Ag(100) (Fm-3m) deposited on TaAs(001) (I41md); ML-r²SCAN+rVV10 (remark: this method failed a lab check); work of separation (WoS): 3.16 J/m2
SrS(100) (Fm-3m) deposited on AlN(10-10) (P63mc); ML-r²SCAN+rVV10 (remark: this method failed a lab check); work of separation (WoS): 0.87 J/m2
Nb(100) (Im-3m) deposited on Ni3N(10-11) (P6322), fit 3; ML-r²SCAN+rVV10 (remark: this method failed a lab check); work of separation (WoS): 5.05 J/m2
NdSF(001) (P4/nmm) deposited on BaSiO3(001) (P212121); ML-r²SCAN+rVV10 (remark: this method failed a lab check); work of separation (WoS): 0.56 J/m2
Ni3P(110) (I-4) deposited on Ti2O(01-11) (P-3m1); ML-r²SCAN+rVV10 (remark: this method failed a lab check); work of separation (WoS): 3.34 J/m2
WSe2(0001) (P63/mmc) deposited on Mo2C(010) (Pbcn); ML-r²SCAN+rVV10 (remark: this method failed a lab check); work of separation (WoS): 1.18 J/m2
MoSi2(001) (I4/mmm) deposited on NiO(100) (Fm-3m); ML-r²SCAN+rVV10 (remark: this method failed a lab check); work of separation (WoS): 2.12 J/m2
HfO2(10-1) (P21/c) deposited on AlInN2(010) (Pmc21) [wurtzite (10-10)], fit 2; ML-r²SCAN+rVV10 (remark: this method failed a lab check); work of separation (WoS): 1.83 J/m2
CuAlS2(103) (I-42d) deposited on Tm2O2S(01-11) (P-3m1); ML-r²SCAN+rVV10 (remark: this method failed a lab check); work of separation (WoS): 0.94 J/m2
BN(110) (F-43m) deposited on BaCl2(100) (Pnma); ML-r²SCAN+rVV10 (remark: this method failed a lab check); work of separation (WoS): 0.38 J/m2
Co(100) (Fm-3m) deposited on CaS(100) (Fm-3m); ML-r²SCAN+rVV10 (remark: this method failed a lab check); work of separation (WoS): 1.11 J/m2
R-3c Zr3O(0001) on R-3 MgPdF6(21-3-2); ML-r²SCAN+rVV10 (remark: this method failed a lab check); work of separation (WoS): 6.94 J/m2
I4/mcm CuAl2(101) on P42/mnm SnO2(100); ML-r²SCAN+rVV10 (remark: this method failed a lab check); work of separation (WoS): 2.43 J/m2
Ge(100) (Fd-3m) deposited on As2Te3(001) (C2/m); ML-r²SCAN+rVV10 (remark: this method failed a lab check); work of separation (WoS): 0.92 J/m2
ZnSe(110) (F-43m) deposited on InP(111)A (F-43m), fit 2; ML-r²SCAN+rVV10 (remark: this method failed a lab check); work of separation (WoS): 0.80 J/m2
NbN(100) (Fm-3m) deposited on Hf3Te2(001) (I4/mmm); ML-r²SCAN+rVV10 (remark: this method failed a lab check); work of separation (WoS): 0.79 J/m2
AgIn5Se8(001) (P-42m) deposited on MgCN2(11-20) (R-3m), fit 3; ML-r²SCAN+rVV10 (remark: this method failed a lab check); work of separation (WoS): 0.40 J/m2
Ta2Se(001) (P4/nmm) deposited on AlP(100) (F-43m); ML-r²SCAN+rVV10 (remark: this method failed a lab check); work of separation (WoS): 0.50 J/m2
P-3m1 MgO2H2(0001) on F-43m BeS(100); ML-r²SCAN+rVV10 (remark: this method failed a lab check); work of separation (WoS): 0.84 J/m2
NbTe4(110) (P4/mcc) deposited on Cu2CdGeS4(010) (Pmn21); ML-r²SCAN+rVV10 (remark: this method failed a lab check); work of separation (WoS): 0.37 J/m2
YNiSb(110) (F-43m) deposited on Ba2ZnSb2(011) (Ibam); ML-r²SCAN+rVV10 (remark: this method failed a lab check); work of separation (WoS): 1.28 J/m2
Sr(10-10) (P63/mmc) deposited on ScPd3(111) (Pm-3m); ML-r²SCAN+rVV10 (remark: this method failed a lab check); work of separation (WoS): 2.01 J/m2
Ti2N(210) (P42/mnm) deposited on 4H SiC(10-10); ML-r²SCAN+rVV10 (remark: this method failed a lab check); work of separation (WoS): 3.91 J/m2
CaPdF6(01-12) (R-3) deposited on GaAs(110) (F-43m); ML-r²SCAN+rVV10 (remark: this method failed a lab check); work of separation (WoS): 1.02 J/m2
LaH2(111) (Fm-3m) deposited on BeO(10-10) (P63mc); ML-r²SCAN+rVV10 (remark: this method failed a lab check); work of separation (WoS): 0.97 J/m2
NiB(010) (Cmcm) deposited on ZnGeAs2(100) (I-42d); ML-r²SCAN+rVV10 (remark: this method failed a lab check); work of separation (WoS): 1.50 J/m2
Au2O3(010) (Fdd2) deposited on Zn3Mo2O9(001) (P21/m); ML-r²SCAN+rVV10 (remark: this method failed a lab check); work of separation (WoS): 1.30 J/m2
TiSi2(010) (Cmcm) deposited on KCl(100) (Fm-3m); ML-r²SCAN+rVV10 (remark: this method failed a lab check); work of separation (WoS): 0.44 J/m2
ScAl3(111) (Pm-3m) deposited on SnO2(100) (P42/mnm); ML-r²SCAN+rVV10 (remark: this method failed a lab check); work of separation (WoS): 2.99 J/m2
Cu2SnTe3(010) (Imm2) deposited on Nb3Au(110) (Pm-3n); ML-r²SCAN+rVV10 (remark: this method failed a lab check); work of separation (WoS): 2.83 J/m2
YGe(111) (Cmcm) deposited on Ba2CaWO6(112) (I4/m); ML-r²SCAN+rVV10 (remark: this method failed a lab check); work of separation (WoS): 1.51 J/m2
Si3N4(10-10) (P31c) deposited on PtSn(10-10) (P63/mmc); ML-r²SCAN+rVV10 (remark: this method failed a lab check); work of separation (WoS): 1.82 J/m2